| crystal | method | interfacial dipole [eV] |
|---|---|---|
| tin monoxide (001)/zinc tin arsenide (110) interface | ML-r2SCAN+rVV10 | -0.71 |
| zinc oxide (101̄0)/barium hexafluoronickelate(IV) (112̄0) interface | ML-r2SCAN+rVV10 | -1.16 |